Li2CrPt6Au3 in Pmma | ML-r²SCAN | predicted electronic band gap 0.00 eV
Sc5HfSr4 in C2/m | ML-r²SCAN | predicted electronic band gap 0.00 eV
Re2C in P63/mmc | ML-r²SCAN | predicted electronic band gap 0.00 eV
Sc2TiSiO7 in P63/m | ML-r2SCAN+U | predicted electronic band gap 3.58 eV
Cs2Rb3Br5 in C2/m | ML-r2SCAN+rVV10 | predicted electronic band gap 4.79 eV
Ga2Te3 (gallium(III) telluride) in P21/c | ML-r2SCAN+rVV10 | predicted electronic band gap 1.13 eV
Mn3SiGe2Pt6Au3 in R-3m | ML-r²SCAN | predicted electronic band gap 0.00 eV
Nd2Co2Al in Pm-3n | ML-r²SCAN (remark: 4f levels left out) | predicted electronic band gap 0.00 eV
Co4Ni15Ge in P4/mmm | ML-r²SCAN | predicted electronic band gap 0.00 eV
YbYAl4RuAu in P3m1 | ML-r²SCAN | predicted electronic band gap 0.00 eV
CaCu in Cmcm | ML-r²SCAN | predicted electronic band gap 0.00 eV
YAlCu2 in I-42m | ML-r²SCAN | predicted electronic band gap 0.00 eV